ML estimates for possibly hypothetical materials (not simulated directly):

Formula & Symmetry & System & Method & Remark & (0/−1) acceptor level above the valence band [eV] \\
\hline
orthorhombic GaCoO$_{3}$ & Pnma, No. 62 & Ni-for-Ga substitution (NiGa) & ML-HSE06 & further charges may be stable & 1.26 \\